Machine-learning estimates, not calculations

The (Na_i + Cl_i) complex in Si was studied in ML-estimated HSE, where its association energy for Cl_i⁰ + Na_i¹⁺ + e⁻ ⇌ (Cl_i–Na_i)⁰ (positive if bound) equals 0.6 eV. The (P_Al + C_N) complex in AlN was studied in estimated HSE, where its association energy for E_F at midgap (positive if bound) equals 2.39 eV. The (K_Ga + Cu_Ga) complex in monoclinic Ga2O3 was studied in ML-HSE, where its association energy for Cu_Ga²⁻ + K_Ga²⁻ ⇌ (Cu_Ga–K_Ga)⁴⁻ (positive if bound) equals -1.09 eV. Within estimated HSE, the (Mn_i + Cl_P) complex in InP is found to have an association energy for Cl_P²⁺ + Mn_i¹⁺ ⇌ (Cl_P–Mn_i)³⁺ (positive if bound) of -0.51 eV. The (N_i + Li_i) complex in 4H-CSi was studied in ML-estimated HSE, where its association energy for Li_i¹⁺ + N_i¹⁺ ⇌ (Li_i–N_i)²⁺ (positive if bound) equals 0.34 eV. The (Ta_Ga + Sn_Ga) complex in GaInO4Zn [P2/m] (ordered alloy phase) was studied in estimated HSE, where its association energy for Sn_Ga¹⁺ + Ta_Ga²⁺ + 2 e⁻ ⇌ (Sn_Ga–Ta_Ga)¹⁺ (positive if bound) equals -0.5 eV. As on Si's site next to interstitial O in ZrSiO4 [I41/amd] was studied in surrogate HSE, where its association energy for As_Si¹⁺ + O_i²⁻ ⇌ (As_Si–O_i)¹⁻ (positive if bound) equals 1.09 eV. Within ML-HSE, the (V_W + P_S) complex in 2H-S2W [P6_3/mmc] is found to have an association energy for P_S¹⁻ + V_W¹⁻ ⇌ (P_S–V_W)²⁻ (positive if bound) of 0.47 eV. Within ML-HSE, the (In_Hf + Be_Hf) complex in m-HfO2 is found to have an association energy for E_F at midgap (positive if bound) of -0.15 eV. Within surrogate HSE, the (Li_i + K_i) complex in CaF2 [Fm-3m] is found to have an association energy for E_F at midgap (positive if bound) of -0.32 eV. The (O_i + Mn_i) complex in zinc-blende GeSi (ordered alloy phase) was studied in ML-HSE, where its association energy for Mn_i¹⁺ + O_i⁰ ⇌ (Mn_i–O_i)¹⁺ (positive if bound) equals 0.62 eV. Within estimated HSE, the (Li_i + Ge_Si) complex in α-quartz O2Si [P3_221] is found to have an association energy for Ge_Si⁰ + Li_i¹⁺ ⇌ (Ge_Si–Li_i)¹⁺ (positive if bound) of 0.02 eV. The (La_Hf + Ga_Hf) complex in HfO4Zr [Pc] (ordered alloy phase) was studied in estimated HSE, where its association energy for Ga_Hf¹⁻ + La_Hf¹⁻ ⇌ (Ga_Hf–La_Hf)²⁻ (positive if bound) equals 0.13 eV. The (P_O + Ga_Y) complex in cubic O3Y2 [Ia-3] was studied in estimated HSE, where its association energy for Ga_Y⁰ + P_O⁷⁺ ⇌ (Ga_Y–P_O)⁷⁺ (positive if bound) equals 2.1 eV. The (Co_i + I_Se) complex in 2H-Se2W [P6_3/mmc] was studied in estimated HSE, where its association energy for I_Se¹⁺ + Co_i⁰ + e⁻ ⇌ (I_Se–Co_i)⁰ (positive if bound) equals -0.05 eV. Within surrogate HSE, the (Zr_Si + B_Si) complex in N2OSi2 [Cmc2_1] is found to have an association energy for neutral pair from neutral constituents (positive if bound) of 0.53 eV. Within estimated HSE, the (H_i + Ga_i) complex in GaN is found to have an association energy for E_F at the VBM (positive if bound) of -0.98 eV. Within ML-estimated HSE, the (Mn_i + B_Mg) complex in MgO is found to have an association energy for B_Mg¹⁺ + Mn_i⁴⁺ ⇌ (B_Mg–Mn_i)⁵⁺ (positive if bound) of 0.27 eV. The (N_C + Bi_C) complex in cubic diamond (C) was studied in surrogate HSE, where its association energy for E_F at the VBM (positive if bound) equals 0.15 eV. The (Na_i + Re_Ti) complex in rutile O2Ti [P4_2/mnm] was studied in surrogate HSE, where its association energy for neutral pair from neutral constituents (positive if bound) equals 0.23 eV. Hf on Zr's site next to P on Zr's site in monoclinic ZrO2 [P21/c] was studied in ML-estimated HSE, where its association energy for Hf_Zr⁰ + P_Zr²⁺ ⇌ (Hf_Zr–P_Zr)²⁺ (positive if bound) equals 0 eV. The (La_Sc + F_O) complex in bixbyite O3Sc2 was studied in surrogate HSE, where its association energy for neutral pair from neutral constituents (positive if bound) equals 0.29 eV. Within surrogate HSE, the (C_i + Zr_Si) complex in β-N4Si3 [P6_3/m] is found to have an association energy for Zr_Si⁰ + C_i⁰ ⇌ (Zr_Si–C_i)⁰ (positive if bound) of 0.82 eV. Within estimated HSE, the (H_i + Pd_Ge) complex in Ge is found to have an association energy for E_F at the CBM (positive if bound) of 0.98 eV. F on O's site next to interstitial Co in wurtzite ZnO [P63mc] was studied in estimated HSE, where its association energy for neutral pair from neutral constituents (positive if bound) equals -0.55 eV. The (Be_i + Se_O) complex in rutile GeO2 [P4_2/mnm] was studied in ML-predicted HSE, where its association energy for neutral pair from neutral constituents (positive if bound) equals 0.14 eV. The (F_i + Cu_i) complex in alpha-Al2O3 was studied in surrogate HSE, where its association energy for Cu_i¹⁺ + F_i¹⁻ ⇌ (Cu_i–F_i)⁰ (positive if bound) equals 0.82 eV. The (H_i + O_Se) complex in SeZn was studied in estimated HSE, where its association energy for O_Se⁰ + H_i¹⁻ ⇌ (O_Se–H_i)¹⁻ (positive if bound) equals 0.62 eV. The (Sc_Sr + C_Sr) complex in tetragonal O3SrTi was studied in surrogate HSE, where its association energy for neutral pair from neutral constituents (positive if bound) equals 0.36 eV. The (Si_La + Ga_La) complex in hexagonal La2O3 [P-3m1] was studied in surrogate HSE, where its association energy for Ga_La¹⁺ + Si_La¹⁺ ⇌ (Ga_La–Si_La)²⁺ (positive if bound) equals 0.36 eV. The (N_As + F_As) complex in AsGa was studied in estimated HSE, where its association energy for F_As⁰ + N_As⁰ ⇌ (F_As–N_As)⁰ (positive if bound) equals 0.5 eV. The (Ni_i + Y_B) complex in c-AsB was studied in surrogate HSE, where its association energy for Y_B⁰ + Ni_i⁰ + h⁺ ⇌ (Y_B–Ni_i)¹⁺ (positive if bound) equals 0.17 eV.